Machine-learning estimates, not calculations

Pnma Co2Si(100) on Pnma Ca2Si(001) was studied in estimated r²SCAN+rVV10 (remark: this method failed a lab check: work of separation), where its work of separation W_sep equals 2.65 J m-2.
the TaO2 (100) [P4_2/mnm]/TiIr3 (111) [Pm-3m] interface was studied in estimated r²SCAN+rVV10, where its work of separation W_sep equals 3.06 J m-2.
Within estimated r²SCAN+rVV10, the interface between Co (0001) and rock salt-type ZrC (001) (remark: this method has passed no lab check, and failed one on pairs that react) is found to have a work of separation W_sep of 2.99 J m-2.
Within estimated r²SCAN+rVV10, the Ta2B (101) [I4/mcm]/NaF (100) [Fm-3m] interface (remark: this method failed a lab check: work of separation) is found to have a work of separation W_sep of 0.74 J m-2.
Within estimated r²SCAN+rVV10, the NiB (010) [Cmcm]/CdGeAs2 (100) [I-42d] interface (remark: this method failed a lab check: work of separation) is found to have a work of separation W_sep of 1.41 J m-2.
the interface between Ca (001) and TiSi2 (001) (C54 type) was studied in estimated r²SCAN+rVV10 (remark: this method has passed no lab check, and failed one on pairs that react), where its work of separation W_sep equals 1.72 J m-2.
the Bi (01-12) [R-3m]/TlInSe2 (110) [I4/mcm] interface was studied in estimated r²SCAN+rVV10 (remark: this method failed a lab check: work of separation), where its work of separation W_sep equals 0.54 J m-2.
Within estimated r²SCAN+rVV10, the AlSb (110) [F-43m]/CaTiO3 (100) [Pnma] interface is found to have a work of separation W_sep of 0.91 J m-2.
Im-3m W(110) on Pnma FeB(001) was studied in estimated r²SCAN+rVV10, where its work of separation W_sep equals 5.09 J m-2.
Within estimated r²SCAN+rVV10, the TiTc (100) [Pm-3m]/CaCd2As2 (0001) [P-3m1] interface (remark: this method failed a lab check: work of separation) is found to have a work of separation W_sep of 2.28 J m-2.
the LaN (100) [Fm-3m]/ZnGa2O4 (100) [Fd-3m] interface was studied in estimated r²SCAN+rVV10, where its work of separation W_sep equals 1.65 J m-2.
Within estimated r²SCAN+rVV10, the PdSi (101) [Pnma]/TiO2 (110) [P4_2/mnm] interface (remark: this method failed a lab check: work of separation) is found to have a work of separation W_sep of 0.99 J m-2.